La2W2O7 (I4_1/a) by ML-r2SCAN+U -> enthalpy of formation -2.92 eV/atom
Ag2Ga2SeO3 (C2), Cr on Ga's site by ML-DD-RSH-CAM (remark: further charges may be stable) -> (+/0) charge transition level above the VBM 0.75 eV
glassy GeO2/Nb2O5-doped ZnO (12.6 mol% GeO2 and 4.7 mol% Nb2O5) by ML-r2SCAN+rVV10 (remark: a learned potential made the glass) -> mass density (ρ) 5.37 g/cm3
SrMgP4O12 (C2/c), at a temperature of 300 K by ML-r²SCAN -> lattice thermal conductivity without isotope scattering 1.88 W/mK